ML-r2SCAN predicts that the AgMg₂InS₄(1 0 1) surface (I4̄2m, tetragonal) (from the bulk band edges) has an ionisation energy of 6.20 eV.
ML-HSE06 predicts that the (211) surface of Rb3MgCl5 (I4/mcm) (from the bulk band edges) has an ionisation energy of 7.04 eV.
ML-HSE06 predicts that the PtGe₂₃N₃₂(0001) surface (R3̄m, rhombohedral) (from the bulk band edges) has an ionisation energy of 7.10 eV.
ML-r2SCAN gives the Gd₂ScO₄(0 1 0) surface (Pna2₁, orthorhombic) (from the bulk band edges) an ionisation energy of 2.74 eV.
ML-HSE06 gives the Mg₃Ta₂Si₅N₁₂(0 1 1) surface (P1̄, triclinic) (from the bulk band edges) an ionisation energy of 6.08 eV.
ML-HSE06 gives the Li₄Ge₉O₂₀(0 0 1) surface (I4₁/a, tetragonal) (from the bulk band edges) an ionisation energy of 8.76 eV.
ML-r2SCAN gives the C₂H₄N₅NaO₆(1 1 1) surface (Pc, monoclinic) (from the bulk band edges) an ionisation energy of 7.01 eV.
ML-HSE06 gives the Lu₂SO₆(0 1 1) surface (P2/c, monoclinic) (from the bulk band edges) an ionisation energy of 8.16 eV.